Machine-learning estimates, not calculations

Formula  Functional  W_sep [J/m2]
Hf3Al3C5(0001) (P63/mmc)/Co2FeAl(100) (Fm-3m)  estimated r2SCAN+rVV10  3.95
Pnma Cr3C(011) on I4/m Hf5Te4(100)  estimated r2SCAN+rVV10  2.11